Q: What does ML-RPBE give for a (001)-oriented surface of Sc4Ta2V2SnO17 in P2_1/c?
A: The adsorption energy of N by RPBE is 1.90 eV.

Q: What does ML-DFT-r2SCAN give for a (131)-oriented surface of V2B3 in Cmcm?
A: The adsorption energy of H by r2SCAN is -0.70 eV.

Task: estimate the ML-DFT-r2SCAN result for the (0001) surface of Ru in P63/mmc.
Answer: adsorption energy of O by r2SCAN -0.53 eV

Task: estimate the ML model of the study of adsorption in HSE06 (starting from r2SCAN's structures) result for a (10-12)-oriented surface of ZrO(NO3)2 in P-31c.
Answer: adsorption energy of CO by HSE06 -0.26 eV

Q: What does an ML model of the study of adsorption in HSE06+D4 (starting from r2SCAN's structures) give for a (132)-oriented surface of MnCo10Ga4Zn5 in I4/m?
A: The adsorption energy of CO by HSE06+D4 is -2.36 eV.

Task: estimate the ML-DFT-r2SCAN result for a (0001)-oriented surface of Sc2Pd3Sn in P-3m1.
Answer: adsorption energy of H by r2SCAN -0.33 eV

Q: What does ML-DFT-r2SCAN give for the (131) surface of Y5Zr5Ti2N8 in C2/m?
A: The adsorption energy of OH by r2SCAN is -2.62 eV.

Task: estimate the ML-DFT-r2SCAN result for the (0001) surface of Sn2SbAs in R-3m.
Answer: adsorption energy of H by r2SCAN 0.28 eV

Task: estimate the ML-DFT-r2SCAN result for the (111) surface of FePd6Cu2 in Fmmm.
Answer: adsorption energy of H by r2SCAN -0.53 eV

Task: estimate the ML-RPBE result for a (11-20)-oriented surface of Li2Ru3Ga in P-3m1.
Answer: adsorption energy of O by RPBE -1.05 eV

Q: What does ML-RPBE give for the (110) surface of Ni2CuSn in Fm-3m?
A: The adsorption energy of Cl by RPBE is -0.75 eV.

Task: estimate the ML-RPBE result for a (110)-oriented surface of Li3Mg2ZnAs3 in I-4m2.
Answer: adsorption energy of CH3 by RPBE 1.27 eV

Task: estimate the ML-DFT-r2SCAN result for a (10-14)-oriented surface of HfSc8C7 in R-3m.
Answer: adsorption energy of F by r2SCAN -2.86 eV

Q: What does ML-RPBE give for a (0001)-oriented surface of Th3Sc6TeSe4 in P-3?
A: The adsorption energy of OH by RPBE is -2.31 eV.

Q: What does an ML model of the study of adsorption in HSE06 (starting from r2SCAN's structures) give for a (112)-oriented surface of AlVMo2 in Immm?
A: The adsorption energy of CO by HSE06 is -2.31 eV.

Q: What does an ML model of the study of adsorption in HSE06+D4 (starting from r2SCAN's structures) give for the (10-10) surface of La16Al13 in P-62m?
A: The adsorption energy of CO by HSE06+D4 is -2.69 eV.

Q: What does ML-RPBE give for the (0001) surface of Ti2SnC in P63/mmc?
A: The adsorption energy of OH by RPBE is -2.57 eV.

Q: What does ML-RPBE give for a (001)-oriented surface of La3AlAs3 in Pnma?
A: The adsorption energy of C by RPBE is 2.85 eV.

Task: estimate the ML model of the study of adsorption in HSE06+D4 (starting from r2SCAN's structures) result for a (11-21)-oriented surface of Zr3Rh2CuAl3 in P-62m.
Answer: adsorption energy of N by HSE06+D4 -2.00 eV

Q: What does ML-DFT-r2SCAN give for the (110) surface of Ba4Cu3 in I-43d?
A: The adsorption energy of H by r2SCAN is -0.66 eV.

Task: estimate the ML-DFT-r2SCAN result for a (001)-oriented surface of La5CTe4 in I4.
Answer: adsorption energy of O by r2SCAN -2.21 eV

Task: estimate the ML-RPBE result for a (010)-oriented surface of Pt8B2P in C2/m.
Answer: adsorption energy of H by RPBE -0.38 eV

Q: What does ML-RPBE give for a (11-20)-oriented surface of La2Mg2NiSn2Rh in P3m1?
A: The adsorption energy of O by RPBE is -1.85 eV.

Q: What does ML-RPBE give for a (100)-oriented surface of HoNbO4 in P2_1/c?
A: The adsorption energy of H by RPBE is 0.82 eV.